Machine-learning estimates, not calculations

Calculations on the Cu interstitial next to a substitutional S impurity at the Si site (Cu_i–S_Si) in 4H-silicon carbide in P6_3mc, No. 186 with surrogate HSE06 hybrid DFT (remark: shallow levels aren't counted) yield a (+1/0) charge transition level above the VBM of 2.51 eV.
With ML-HSE06 hybrid DFT, we obtain for interstitial N next to a substitutional Li impurity at the Al site (N_i–Li_Al) in 2H-aluminum nitride (remark: shallow levels aren't counted) a (+1/0) charge transition level above the VBM of 1.43 eV.
With surrogate HSE06 hybrid DFT, we obtain for a substitutional Ti impurity at the B site next to a substitutional C impurity at the N site (Ti_B–C_N) in BN (boron nitride) in F-43m, No. 216 (remark: shallow levels aren't counted) an acceptor ionization energy (0/-1) of 5.06 eV.
With ML-estimated HSE06 hybrid DFT, we obtain for interstitial N next to a Ga vacancy (N_i–V_Ga) in wurtzite gallium nitride (remark: shallow levels aren't counted) a (+1/0) charge transition level above the VBM of 1.08 eV.
Calculations on a substitutional Te impurity at the O site next to a substitutional Cu impurity at the Ga site (Te_O–Cu_Ga) in monoclinic gallium oxide with ML-estimated HSE06 hybrid DFT (remark: shallow levels aren't counted) yield a (+2/0) charge transition level above the VBM of 1.9 eV.
Calculations on interstitial O next to a substitutional Nb impurity at the Hf site (O_i–Nb_Hf) in ferroelectric orthorhombic hafnium oxide with ML-estimated HSE06 hybrid DFT (remark: shallow levels aren't counted) yield a (-3/-4) charge transition level above the VBM of 5.77 eV.
Calculations on a substitutional S impurity at the O site next to a substitutional Hf impurity at the Mg site (S_O–Hf_Mg) in B1 magnesium oxide with ML-estimated HSE06 hybrid DFT (remark: shallow levels aren't counted) yield a (+1/0) charge transition level above the VBM of 5.56 eV.
With estimated HSE06 hybrid DFT, we obtain for Sr on Zn's site next to interstitial H in zinc-blende ZnS in F-43m (remark: shallow levels aren't counted) a (+1/-1) charge transition level above the VBM of 2.24 eV.
With ML-HSE06 hybrid DFT, we obtain for a substitutional P impurity at the Te site next to a substitutional Nb impurity at the Zn site (P_Te–Nb_Zn) in ZnTe (zinc telluride) in F-43m, No. 216 (remark: shallow levels aren't counted) a (-1/-2) charge transition level above the VBM of 2.22 eV.
With ML-predicted HSE06 hybrid DFT, we obtain for a substitutional W impurity at the Be site next to a substitutional C impurity at the Be site (W_Be–C_Be) in wurtzite beryllium oxide (remark: shallow levels aren't counted) a (+5/+4) charge transition level above the VBM of 0.97 eV.
With surrogate HSE06 hybrid DFT, we obtain for a substitutional Ta impurity at the Si site next to a substitutional Ag impurity at the Si site (Ta_Si–Ag_Si) in zinc-blende SiGe (ordered mixed crystal) (remark: shallow levels aren't counted) an acceptor ionization energy (0/-1) of 0.53 eV.
With ML-HSE06 hybrid DFT, we obtain for the Fe interstitial next to a substitutional Al impurity at the Ga site (Fe_i–Al_Ga) in zinc-blende gallium phosphide (remark: shallow levels aren't counted) a (+1/0) charge transition level above the VBM of 1.12 eV.
With ML-HSE06 hybrid DFT, we obtain for Be on Zr's site next to Ti on Zr's site in monoclinic ZrO2 in P21/c (remark: shallow levels aren't counted) a (0/-2) charge transition level above the VBM of 1.47 eV.
Calculations on the H interstitial next to a substitutional Zr impurity at the Sc site (H_i–Zr_Sc) in cubic scandium oxide in Ia-3, No. 206 with ML-estimated HSE06 hybrid DFT (remark: shallow levels aren't counted) yield a (0/-2) charge transition level above the VBM of 5.5 eV.
Calculations on a substitutional Ge impurity at the Y site next to a substitutional Ga impurity at the O site (Ge_Y–Ga_O) in cubic yttrium oxide with ML-predicted HSE06 hybrid DFT (remark: shallow levels aren't counted) yield a (+1/0) charge transition level above the VBM of 3.14 eV.
With estimated HSE06 hybrid DFT, we obtain for the H interstitial next to a substitutional Sn impurity at the Si site (H_i–Sn_Si) in beta-silicon nitride in P6_3/m, No. 176 (remark: shallow levels aren't counted) a (+1/-1) charge transition level above the VBM of 2.87 eV.
With estimated HSE06 hybrid DFT, we obtain for a vacancy of Zn next to interstitial vanadium (V, which isn't a vacancy) in wurtzite ZnO in P63mc (remark: shallow levels aren't counted) a (+1/0) charge transition level above the VBM of 2.27 eV.
With ML-predicted HSE06 hybrid DFT, we obtain for a substitutional Zr impurity at the Zn site next to a substitutional Mg impurity at the Zn site (Zr_Zn–Mg_Zn) in cubic zinc selenide (remark: shallow levels aren't counted) a (+2/+1) charge transition level above the VBM of 1.85 eV.
Calculations on Ca on Hf's site next to W on Hf's site in HfZrO4 in Pc (an ordered alloy) with estimated HSE06 hybrid DFT (remark: shallow levels aren't counted) yield a (+2/0) charge transition level above the VBM of 0.84 eV.
Calculations on a substitutional Zr impurity at the Ga site next to a substitutional F impurity at the As site (Zr_Ga–F_As) in zinc-blende gallium arsenide with estimated HSE06 hybrid DFT (remark: shallow levels aren't counted) yield a (+3/+1) charge transition level above the VBM of 0.26 eV.
With surrogate HSE06 hybrid DFT, we obtain for the Cr interstitial next to a substitutional Al dopant (Cr_i–Al_C) in diamond (carbon) (remark: shallow levels aren't counted) a (+1/0) charge transition level above the VBM of 3.06 eV.
Calculations on a substitutional Ni impurity at the Al site next to a substitutional I impurity at the O site (Ni_Al–I_O) in sapphire (alumina) with surrogate HSE06 hybrid DFT (remark: shallow levels aren't counted) yield a (+2/+1) charge transition level above the VBM of 1.17 eV.
With surrogate HSE06 hybrid DFT, we obtain for the vanadium interstitial next to the K interstitial in c-silicon (remark: shallow levels aren't counted) a (+1/0) charge transition level above the VBM of 1.02 eV.
Calculations on the C interstitial next to a substitutional Sn impurity at the In site (C_i–Sn_In) in c-indium oxide with ML-HSE06 hybrid DFT (remark: shallow levels aren't counted) yield a (+3/+1) charge transition level above the VBM of 2.1 eV.
With ML-predicted HSE06 hybrid DFT, we obtain for a substitutional Zn impurity at the Ga site next to a substitutional Ta impurity at the Ga site (Zn_Ga–Ta_Ga) in CuAu-type InGaAs2 (ordered mixed crystal) (remark: shallow levels aren't counted) a (+1/0) charge transition level above the VBM of 0.63 eV.
With ML-HSE06 hybrid DFT, we obtain for a substitutional Hf impurity at the Ge site next to a substitutional Br impurity at the O site (Hf_Ge–Br_O) in hexagonal germanium dioxide (remark: shallow levels aren't counted) a (+1/0) charge transition level above the VBM of 4.88 eV.
Calculations on the Co interstitial next to a substitutional Ti impurity at the Si site (Co_i–Ti_Si) in hafnon (hafnium silicate) with surrogate HSE06 hybrid DFT (remark: shallow levels aren't counted) yield a (+2/+1) charge transition level above the VBM of 2.87 eV.
Calculations on a substitutional Ti impurity at the W site next to a substitutional Mo impurity at the W site (Ti_W–Mo_W) in 2H-tungsten diselenide in P6_3/mmc, No. 194 with estimated HSE06 hybrid DFT (remark: shallow levels aren't counted) yield a (-1/-2) charge transition level above the VBM of 0.71 eV.
Calculations on a substitutional Zn impurity at the La site next to a substitutional Be impurity at the La site (Zn_La–Be_La) in rhombohedral lanthanum aluminate in R-3c, No. 167 with ML-estimated HSE06 hybrid DFT (remark: shallow levels aren't counted) yield an acceptor ionization energy (0/-1) of 0.89 eV.
With estimated HSE06 hybrid DFT, we obtain for Al on Si's site next to interstitial O in α-quartz SiO2 in P3221 (remark: shallow levels aren't counted) an acceptor ionization energy (0/-1) of 2.78 eV.
Calculations on the H interstitial next to a substitutional W impurity at the Ti site (H_i–W_Ti) in anatase titanium dioxide with surrogate HSE06 hybrid DFT (remark: shallow levels aren't counted) yield a (+2/+1) charge transition level above the VBM of 3.42 eV.
Calculations on a substitutional C impurity at the N site next to a substitutional As impurity at the O site (C_N–As_O) in sinoite (disilicon dinitride oxide) with surrogate HSE06 hybrid DFT (remark: shallow levels aren't counted) yield a (+3/+2) charge transition level above the VBM of 0.04 eV.